Machine-learning estimates, not calculations

[ML-predicted r2SCAN+rVV10] Ccce AuSn4(110) on R-3m PtTe(0001): work of separation (WoS) = 0.6 J/m^2
[ML-predicted r2SCAN+rVV10] Hf₂Si (001) deposited on SnSe₂ (0001) (remark: this method failed a lab check: work of separation): work of separation (WoS) = 3.8 J/m^2
[ML-predicted r2SCAN+rVV10] ZrGe₂ (010) deposited on CuSbS₂ (100) (remark: this method failed a lab check: work of separation): work of separation (WoS) = 1.9 J/m^2
[ML-predicted r2SCAN+rVV10] HfRu (111) deposited on RuO₂ (100): work of separation (WoS) = 3.7 J/m^2
[ML-predicted r2SCAN+rVV10] YPt₂ (111) deposited on β-MoTe₂ (001): work of separation (WoS) = 1.6 J/m^2
[ML-predicted r2SCAN+rVV10] NbAs (001) deposited on Bi₂OS₂ (001) (remark: this method failed a lab check: work of separation): work of separation (WoS) = 2.2 J/m^2
[ML-predicted r2SCAN+rVV10] Pt (111) deposited on Nb₃Au (111): work of separation (WoS) = 5.3 J/m^2
[ML-predicted r2SCAN+rVV10] ZrB₂ (101̄1) deposited on RbDyS₂ (101̄4) (remark: this method failed a lab check: work of separation): work of separation (WoS) = 1.4 J/m^2
[ML-predicted r2SCAN+rVV10] Sr (111) in contact with polar orthorhombic hafnia-structured HfO₂ (100) (remark: this method failed a lab check: a work of adhesion's change between two substrates): interfacial cleavage energy = 1.4 J/m^2
[ML-predicted r2SCAN+rVV10] Fm-3m ScSe(100) on Im-3m W(110): work of separation (WoS) = 2 J/m^2
[ML-predicted r2SCAN+rVV10] MoSi₂ (110) deposited on ZrRh₃ (110): work of separation (WoS) = 4.7 J/m^2
[ML-predicted r2SCAN+rVV10] HfSi (110) deposited on Ba₄As₂O (001) (remark: this method failed a lab check: work of separation): work of separation (WoS) = 1.3 J/m^2
[ML-predicted r2SCAN+rVV10] P63/mmc Ru(10-11) on Pm-3m ErMg(110): work of separation (WoS) = 4.1 J/m^2
[ML-predicted r2SCAN+rVV10] Hf₅Al₃N (101̄0) deposited on LaMg (110): work of separation (WoS) = 2.4 J/m^2
[ML-predicted r2SCAN+rVV10] Fd-3m HfW2(100) on Fm-3m ThSe(100): work of separation (WoS) = 2.5 J/m^2
[ML-predicted r2SCAN+rVV10] ZrRu (110) deposited on Rb₂O (111) (remark: this method failed a lab check: work of separation): work of separation (WoS) = 0.5 J/m^2